Machine-learning estimates, not calculations

Calculations on the (O_{i} + Li_{i}) complex in beta-N4Si3 [P63/m] with ML-estimated HSE06 yield a binding energy (positive if they attract) (Li_i(+1) + O_i(0) → Li_i–O_i(+1)) of 0.58 eV.